Surrogate-model predictions

According to ML-estimated r²SCAN+rVV10, the MgCu2(111) [Fd-3m]/FeAl3Si2(110) [Pbcn] interface has an interfacial work of separation of 2.98 J m-2.
At the ML-estimated r²SCAN+rVV10 level, the niobium monoboride (010) [Cmcm]/zirconium disilicide (021) [Cmcm] interface shows an interfacial work of separation of 4.15 J m-2.
At the ML-estimated r²SCAN+rVV10 level, the NbRu(101) [P4/mmm]/V6Si5(011) [Ibam] interface shows an interfacial work of separation of 4.12 J m-2.
According to ML-estimated r²SCAN+rVV10, the CuAu(110) [P4/mmm]/Sr4As2O(001) [I4/mmm] interface (remark: this method failed a lab check: work of separation) has an interfacial work of separation of 1.32 J m-2.
According to ML-estimated r²SCAN+rVV10, the lead telluride (100) [Fm-3m]/HZO(001) [P-1] [baddeleyite (001)] interface has an interfacial work of separation of 0.56 J m-2.
At the ML-estimated r²SCAN+rVV10 level, the magnesium(0001) [P6_3/mmc]/B13C2(0001) [R-3m] interface shows an interfacial work of separation of 2.53 J m-2.
According to ML-estimated r²SCAN+rVV10, the Nb3Al2C(110) [P4_132]/thorium disulfide (011) [Pnma] interface (remark: this method failed a lab check: work of separation) has an interfacial work of separation of 2.12 J m-2.
At the ML-estimated r²SCAN+rVV10 level, Fm-3m ThP(100) on I4/mmm In(101) shows an interfacial work of separation of 1.2 J m-2.
At the ML-estimated r²SCAN+rVV10 level, the iron monoboride (210) [Pnma]/barium metaniobate (001) [C222_1] interface (remark: this method failed a lab check: work of separation) shows an interfacial work of separation of 1.37 J m-2.
At the ML-estimated r²SCAN+rVV10 level, the Pt2Te3(0001) [R-3m]/nickel germanide (101) [Pnma] interface shows an interfacial work of separation of 1.28 J m-2.
At the ML-estimated r²SCAN+rVV10 level, the CsCuO(100) [Cmcm]/strontium yttrium oxide (001) [Pnma] interface shows an interfacial work of separation of 0.76 J m-2.
At the ML-estimated r²SCAN+rVV10 level, the cadmium selenide (11-20) [P6_3mc]/lithium iodide (111) [Fm-3m] interface shows an interfacial work of separation of 0.3 J m-2.
At the ML-estimated r²SCAN+rVV10 level, Fm-3m NbC(100) on P4/mcc NbTe4(111) shows an interfacial work of separation of 0.67 J m-2.
According to ML-estimated r²SCAN+rVV10, the Co2FeAl(110) [Fm-3m]/boron(11-20) [R-3m] interface (remark: this method failed a lab check: work of separation) has an interfacial work of separation of 3.51 J m-2.
According to ML-estimated r²SCAN+rVV10, the tantalum nitride (100) [Fm-3m]/mercuric iodide (001) [P4_2/nmc] interface (remark: this method failed a lab check: work of separation) has an interfacial work of separation of 0.81 J m-2.
At the ML-estimated r²SCAN+rVV10 level, P-6m2 ZrTe(10-11) on Im-3m V(110) shows an interfacial work of separation of 3.27 J m-2.
According to ML-estimated r²SCAN+rVV10, cerium(111) bonded to molybdenum mononitride (10−10) (remark: this method has passed no lab check, and failed one on pairs that react) has an interfacial work of separation of 3.16 J m-2.
At the ML-estimated r²SCAN+rVV10 level, P4/nmm NaMgAs(001) on R-3m Sb2Te3(0001) shows an interfacial work of separation of 0.33 J m-2.
At the ML-estimated r²SCAN+rVV10 level, the zirconium dihydride (112) [I4/mmm]/Nb2B3(111) [Cmcm] interface shows an interfacial work of separation of 3 J m-2.
According to ML-estimated r²SCAN+rVV10, the TmAu(100) [Pm-3m]/barium hexafluorostannate (01-12) [R-3] interface (remark: this method failed a lab check: work of separation) has an interfacial work of separation of 3.21 J m-2.
According to ML-estimated r²SCAN+rVV10, Cr(110) on BeAl2O4(101) (olivine structure) (remark: this method failed a lab check: a work of adhesion's change between two substrates) has an interfacial work of separation of 1.57 J m-2.
According to ML-estimated r²SCAN+rVV10, P63/mmc MnAs(10-10) on P4/mmm CuAu(001) has an interfacial work of separation of 2.2 J m-2.
According to ML-estimated r²SCAN+rVV10, tantalum(110) bonded to calcium stannate (001) (remark: this method failed a lab check: a work of adhesion's change between two substrates) has an interfacial work of separation of 4.23 J m-2.
According to ML-estimated r²SCAN+rVV10, the titanium aluminum carbide 312 (0001) [P6_3/mmc]/bismuth oxyfluoride (001) [P4/nmm] interface (remark: this method failed a lab check: work of separation) has an interfacial work of separation of 2.79 J m-2.
According to ML-estimated r²SCAN+rVV10, Pm-3m Cu3Au(100) on Im-3m Cs(100) has an interfacial work of separation of 1.13 J m-2.
According to ML-estimated r²SCAN+rVV10, the Ti5Al2C3(0001) [R-3m]/lead selenide (100) [Fm-3m] interface (remark: this method failed a lab check: work of separation) has an interfacial work of separation of 2.99 J m-2.
At the ML-estimated r²SCAN+rVV10 level, P63mc PbI2(0001) [4H polytype] on P-3m1 MgBr2(0001) shows an interfacial work of separation of 0.15 J m-2.
According to ML-estimated r²SCAN+rVV10, Fd-3m PrPt2(111) on R-3 La4Ti3O12(01-12) (remark: this method failed a lab check: work of separation) has an interfacial work of separation of 2.34 J m-2.
According to ML-estimated r²SCAN+rVV10, F-43m VFeSb(110) on R-3m Ba3As2O8(01-12) has an interfacial work of separation of 1.07 J m-2.
At the ML-estimated r²SCAN+rVV10 level, the bismuth dioxide (100) [C2/c]/Zn2PN3(100) [Cmc2_1] interface shows an interfacial work of separation of 1.36 J m-2.
According to ML-estimated r²SCAN+rVV10, the manganese dioxide (110) [P4_2/mnm]/ruthenium diphosphide (101) [Pnnm] interface has an interfacial work of separation of 2.25 J m-2.
According to ML-estimated r²SCAN+rVV10, Ni(001) on MoO2(010) (tugarinovite structure) (remark: this method has passed no lab check, and failed one on pairs that react) has an interfacial work of separation of 2.2 J m-2.